## glassy As₆₁Sb₁₀S₂₉
ML-r2SCAN+D3 results
remark: a learned potential made the glass
energy of formation: 0.03 eV/atom

## glassy Ge₃₉Si₁₆Se₄₅
ML-r2SCAN+D3 results
remark: a learned potential made the glass
estimated electronic gap not counting tail states: 1.45 eV

## Na₃Ca₂Ta₃Cl₁₄O₄ (space group C2/m)
ML-r2SCAN+rVV10 results
effective mass of a hole (m*h): 5.4 m₀

## Mg₉Ac₂O₁₂ (space group C2/m), (112) facet
ML-r2SCAN meta-GGA results
surface energy σ: 1.01 J/m2

## glassy (Ta₂O₅)₀.₉₂₃(HfO₂)₀.₀₇₇
ML-r2SCAN+rVV10 results
remark: a learned potential made the glass
density: 7.56 g/cc

## RuO2 on ZnS(110)
ML-r2SCAN meta-GGA results
interfacial energy: 0.17 J/m2

## GaAs/In0.3125Al0.6875As0.6875P0.3125 on InP(110)
ML-HSE06+SOC results
remark: this method failed a lab check
conduction-band edge of In₀.₃₁₂₅Al₀.₆₈₇₅As₀.₆₈₇₅P₀.₃₁₂₅ above that of GaAs: 0.70 eV

## ordered Rb₀.₅K₁.₅Te (space group Pmc2₁)
ML-r2SCAN+rVV10 results
ΔEf: -1.21 eV/atom